None of the values below was calculated or measured; each is a machine-learned estimate of what the named method would yield. Some random noise has been added.

With exchange and correlation described by surrogate r2SCAN, the best-site segregation energy (interface minus semiconductor interior) for interstitial Zn at the buried interface of amorphous In0.9P0.1O1.6-covered Si(001) (remark: an idealized interface; a learned potential made the glass) is -1.2 eV.
The surrogate HSE06 value of the binding energy (energy released when two neutral defects form a neutral pair) for the Li interstitial in the first coordination shell of the W interstitial in SiGe, ordered as zinc blende (the real alloy is random) is 0.58 eV.
Using surrogate HSE06, we find that the pair binding energy (neutral charge states, negative if unbound) for one Mo atom in place of a host In atom paired with the S_i defect at nearest-neighbour distance in InP is about 0.91 eV.
The surrogate r2SCAN+rVV10 prediction for the work of separation (relaxed separated slabs minus the joined interface, per unit area, with the impurity on its preferred side) of the Mo(110)/Sc2O3(110) (bixbyite structure) junction incorporating Mg at a coverage of 1/4 ML (remark: this method failed a lab check: a work of adhesion's change between two substrates) is 1.51 J/m2.
The entry for P on the Ge sublattice in the interfacial region of Mo3Si/Ge(001) (remark: an idealized interface) records the surrogate r2SCAN bulk-to-interface transfer energy (dopant energy at the best interface site minus that in the semiconductor) as -1.7 eV.
For Cr(110) deposited over 3.3 atoms/nm² of Cl on anti-CdI2-type Ta2C(0001) (remark: this method has passed no lab check, and failed one on pairs that react), the surrogate r2SCAN+rVV10 relaxed work of separation is 2.4 J/m2.
The short answer is that the surrogate HSE06 binding energy (energy released when two neutral defects form a neutral pair) for an interstitial Ru atom adjacent to the Cd_Ge substitutional defect in SiGe, ordered as zinc blende (the real alloy is random) is about 1.7 eV.
For reference, the surrogate HSE06 pair binding energy (neutral charge states, negative if unbound) for the nearest-neighbour configuration of the vanadium interstitial and one Ba atom in place of a host Sn atom in rutile SnO2 is 5.2 eV.
The relaxed separation energy per unit area obtained with surrogate r2SCAN+rVV10 for Al-ended Ti2AlC(0001) (211 MAX structure) covered first with a sheet density of 8.3e14 Mg atoms per cm² and then with Ca(111) (remark: this method has passed no lab check, and failed one on pairs that react) is 1.4 J/m².
Density functional theory with surrogate HSE06 puts the pairwise binding energy for a single Ag atom replacing B directly beside Mo at an interstitial site in bulk hexagonal BN (remark: all defects neutral) at 5.6 eV.
Our surrogate HSE06 estimate of the pair stabilization energy (energy saved by combining two neutral defects into a neutral complex) for an interstitial Zr atom with the Cr-on-Ti substitution as its nearest neighbour in anatase TiO2 is 5.1 eV.
Evaluating the relaxed work of adhesion for RuAl(110) bonded to WC-ended W2C(110) (ζ-Fe2N structure) with F at a coverage of 0.17 ML in between (remark: this method has passed no lab check, and failed one on pairs that react) with surrogate r2SCAN+rVV10 gives about 3.3 J/m².
Based on surrogate r2SCAN+rVV10, the relaxed separation work (lower of the values for leaving the impurity on the film or on the substrate) for the Cr(110)-on-sinoite-type Si2N2O(010) interface carrying 5.8e14 atoms/cm² of P (remark: this method failed its lab check) is estimated at about 0.97 J/m².
The dopant segregation energy (positive if the dopant prefers the semiconductor interior to every interface site) obtained with surrogate r2SCAN for Mn at an interstitial site sitting between the CoSi2 film and the Ge(110) surface (remark: an idealized interface) is -4.38 eV.
System: a single Cr interstitial at the interface of Si(001) with an overlayer of Zr2Cu (relaxed from COD 1524981) (remark: an idealized interface); functional: surrogate r2SCAN; segregation energy (best interface site versus semiconductor bulk, negative values favour pile-up): -2.5 eV.
The table lists the surrogate HSE06 binding energy (energy released when two neutral defects form a neutral pair) for Se occupying one As site paired with the Cr_Ga substitutional defect at nearest-neighbour distance in In0.5Ga0.5As, with In and Ga in alternate (001) planes (the real alloy is mostly random) as about 0.6 eV.
The interface segregation energy that surrogate r2SCAN assigns to the Lu5Si3 (relaxed from COD 7222809)/Si(001) heterointerface hosting a single Al atom replacing Si (remark: an idealized interface) is -1.0 eV.
